| Compound | Space group | System | Functional | Result |
|---|---|---|---|---|
| orthorhombic Bi3O4Ti6Y9 | Pmm2 | - | ML-DFT (r2SCAN) | Young's modulus (Y) 126 GPa |
| orthorhombic InPd2RhSn2Y3 | Amm2 | - | ML-DFT (r2SCAN) | λ at the reflectance dip 515 nm |
| rhombohedral MgRh2Sn4 | R-3m | - | ML-DFT (r2SCAN) | ε2^inter(0.5 eV) 58 |
| monoclinic O9Sr2Ta2Ti | Cc | at T = 300 K | ML-DFT (r2SCAN) | lattice contribution to the thermal conductivity with 100 nm grains 2.17 W/mK |
| rhombohedral Ag17Th2 | R-3m | - | ML-DFT (r2SCAN) | ρλ product along the least favorable axis 21.4 ×10⁻¹⁶ Ω m² |
| tetragonal B8Co4Fe18Rh3 | P4/nmm | - | ML-DFT (r2SCAN) | relative change in magnetic moment per unit volumetric strain, (dM/M)/(dV/V) 0.69 |
| Sc2In2GaRu2Rh | Pmmm | - | ML-DFT (r2SCAN) | CIELAB lightness L* 73.7 |
| UYF6 | P21/c | - | ML-DFT (r2SCAN) | F_vib including zero-point energy at 50 K 42.8 meV atom⁻¹ |
| tetragonal B2MnV2 | P4/mbm | - | ML-DFT (r2SCAN) | ε2^inter(1.25 eV) 34.4 |
| SrSnIr2O6 | Cmcm | - | ML-hybrid DFT (HSE06) | mean atomic volume 13.6 Å³ per atom |
| hexagonal Hf6N6O3 | P6_3/m | - | ML-r2SCAN + spin-orbit coupling | conduction-band spin-splitting coefficient α 0.0000 eV Å |
| rhombohedral BaMg2Ni | R-3m | - | ML-DFT (r2SCAN) | spectral reflectance R(λ) at 633 nm 57.7 % |